Compound  Space group  Functional  E_f [eV atom⁻¹]
Li7Ga  Fm-3m  ML-r2SCAN  -0.08
KNbSe2  P6_3/mmc  ML-r2SCAN  -1.19
CuZnV2O7  C2  ML-r²SCANh  -2.07
BInGa  P6_3/mmc  ML-r2SCAN  0.17